Estimates, from a fitted model

ML-estimated Young's modulus [GPa]
Ca₂S₅Sc₂, 88
AlNY₃, 177
Ga₄Y₅, 95
B₈CaHo₂O₁₆, 164
Ti₃AlIr₀.₁C₁.₈, 296
Ba₀.₉₂Ni₄Sb₄.₆Sn₇.₄ (Im-3, no. 204), 109
Sc2Ga2Si3W6, 272
AsCeCo₂N, 208